Q: What does an ML model of the study of a defect (r2SCAN, against HSE06's band edges) give for an In-for-Cd substitution in CdP$_{2}$ [P4$_{3}$2$_{1}$2, no. 96] (remark: further charges may be stable)?
A: The formation energy of the defect with the Fermi level at mid-gap, under growth conditions that favour it is 0.35 eV.